Cu2P3Te2 (space group C2/m) by ML-DFT (r2SCAN) => elastic tensor component C44 30.4 GPa
SrY2Au6 (space group Immm) by ML-DFT (r2SCAN) => interband contribution to ε_2 at 2 eV 12.8
Ni12ZnPt3 (space group P4/mmm) by ML-DFT (r2SCAN) => largest principal plasma frequency 5.38 eV
Ca2Pd2ZnSn3 (space group Pm) by ML-DFT (r2SCAN) => lowest plasmon energy 12.7 eV